formula & symmetry & system & functional & remark & (0/−) level relative to the valence band maximum [eV] \\
\hline
Mg2GeO4 & Pnma & aluminum replacing germanium & ML-r2SCAN with HSE06 band edges & further charges may be stable & 2.00 \\
HgAgTeBr & Pmma & tellurium on the bromine site & ML-r2SCAN+rVV10 with HSE06 band edges & further charges may be stable & 0.62 \\
SnZnCuAgTe4 & I-4 & copper on the zinc site & ML-r2SCAN+rVV10 with HSE06 band edges & further charges may be stable & 0.01 \\
Cs3Y(PO4)2 & P21 & N on O's site & ML-HSE06 hybrid DFT & further charges may be stable & 2.88 \\
CuSrSF & P4/nmm & oxygen replacing fluorine & ML-r2SCAN with HSE06 band edges & further charges may be stable & 0.14 \\
ordered Mg0.5Zn0.5Te & Pmn21 & zinc on the tellurium site & ML-DD-RSH-CAM & further charges may be stable & 2.19 \\
Ga4CdAs4Se & R3m & carbon replacing arsenic & ML-DD-RSH-CAM & further charges may be stable & 0.02 \\
PtScSb & F-43m & vacancy on the antimony sublattice & ML-HSE06 hybrid DFT & further charges may be stable & 0.35 \\
TaTlS3 & Pnma & germanium replacing tantalum & ML-DD-RSH-CAM & further charges may be stable & 0.36 \\
AuLiF4 & C2/c & oxygen replacing fluorine & ML-r2SCAN with HSE06 band edges & further charges may be stable & 3.71 \\
SnBeAs2 & I-42d & lithium replacing beryllium & ML-DD-RSH-CAM & further charges may be stable & 0.02 \\
Sr12ZnSnAs11 & I-4 & As vacancy & ML-DD-RSH-CAM & further charges may be stable & 1.09 \\
Ta2Sr4O9 & P63/m & vacancy on the oxygen sublattice & ML-DD-RSH-CAM & further charges may be stable & 6.69 \\
ScInTe3 & R3m & indium on the tellurium site & ML-DD-RSH-CAM & further charges may be stable & 0.84 \\
AlN & F-43m & beryllium replacing aluminum & ML-HSE06 hybrid DFT & further charges may be stable & 1.07 \\
BaGeTeO6 & P-6c2 & antimony replacing tellurium & ML-HSE06 hybrid DFT & further charges may be stable & 1.19 \\